Rough figures, taken from calculations and perturbed at random

| crystal | symmetry | system | method | remark | result |
|---|---|---|---|---|---|
| 4H-SiC | - | P_Si-V_C complex | approximate HSE | - | pairing energy for P_Si⁺¹ + V_C⁻¹ -> (P_Si-V_C)⁰ (energy cost of separating the pair) 1.42 eV |
| monoclinic HfO2 | P2_1/c | N_O-H_i complex | approximate HSE | the host may rearrange around N_O–H_i(+5); N_O–H_i(+5) may not be converged | pairing energy for N_O⁺⁴ + H_i⁺¹ -> (N_O-H_i)⁺⁵ (energy cost of separating the pair) -0.23 eV |